| Formula | Space group | Functional | Result |
|---|---|---|---|
| Ti5TaAl4 | P4/mmm, no. 123 | ML-DFT-r2SCAN | mean interband ε″ (800–2500 nm) 39.7 |
| RbNa4Ti3F12 | Im-3 | ML-DFT-r2SCAN | cohesive energy per atom 4.69 eV/atom |